Estimates, from a fitted model

Columns: ML-estimated band gap energy [eV]; ML-estimated enthalpy of formation [eV/atom]; ML-estimated thermal conductivity [W/(m K)]; ML-estimated bulk modulus B [GPa]; ML-estimated volume per atom [Å³]
Cd0.93Co0.07Te 1.6 -0.46 2.0 40.5 33
Cu2.1Zn0.927Cd0.103Ge0.42Si0.54Se4 1.7 -0.48 1.6 70 22
YClWO4 3.9 -2.8 3.1 63 17.4
CdAg2GeTe4 0.73 -0.19 0.8 42.2 31
CdTe0.05Se0.95 1.7 -0.71 4.1 52 28
BaZr0.9Fe0.1O3 3.0 -3.5 4.2 152 14.5
FeH6CN3F4 3.6 -1.0 1.5 25.6 9.5
MnCaLi3P3 0.9 -0.8 2.9 48.3 17.0